# Output of a DFT surrogate for possibly hypothetical materials

With ML-DFT (r2SCAN), we obtain for CaMg8Hf4 (space group I4/mmm) a bulk modulus B of 51.2 GPa.

With ML-DFT (r2SCAN), we obtain for SrIn2Al2 (space group I4/mmm) a bulk modulus B of 50.7 GPa.